## Be3Si6Ge [P4_32_12, #96]
ML-DFT-r2SCAN results
average electron effective mass: 0.41 m₀

## Ca4Cu4WSe3F4 [P-1, #2]
ML-DFT-r2SCAN results
average electron effective mass: 0.47 m₀

## MnSn2O2Cl2 [C2/m, #12]
ML-r2SCAN+U+rVV10 results
average electron effective mass: 0.54 m₀

## Tl3AsSe3 (thallium arsenic selenide) [R3c, #161]
ML-DFT-r2SCAN results
average electron effective mass: 0.44 m₀

## CsLi2Y2BiSe6 [P2_1/m, #11]
ML-r2SCAN+rVV10 results
average electron effective mass: 0.74 m₀

## Y3TcO8 [P21/c]
ML-DFT-r2SCAN results
average electron effective mass: 3.6 m₀

## CsMnCr2O8 [P-1]
ML-r2SCAN+U results
average electron effective mass: 10.4 m₀

## Ca4Cd2Sn3Ge3As12 [P-1, #2]
ML-DFT-r2SCAN results
average electron effective mass: 0.184 m₀

## Li3OCl (lithium oxychloride) [Pm-3m, #221]
ML-DFT-r2SCAN results
average electron effective mass: 0.53 m₀

## CsLa3Ta8O25 [Pmc2_1, #26]
ML-DFT-r2SCAN results
average electron effective mass: 0.91 m₀

## SrTl2Ni2O8 [P-1]
ML-r2SCAN+U results
average electron effective mass: 1.78 m₀

## SrC4H4O6·H2O [P2_1, #4]
ML-r2SCAN+rVV10 results
average electron effective mass: 5.3 m₀

## ScH2Cl [R-3m, #166]
ML-r2SCAN+rVV10 results
average electron effective mass: 1.12 m₀

## CsLiRuF6 [P312, #149]
ML-DFT-r2SCAN results
average electron effective mass: 41 m₀

## Cs2WO4 (cesium tungstate) [C2/m, #12]
ML-DFT-r2SCAN results
average electron effective mass: 0.58 m₀

## IrLiF6 [P-1, #2]
ML-r2SCAN+U results
average electron effective mass: 29 m₀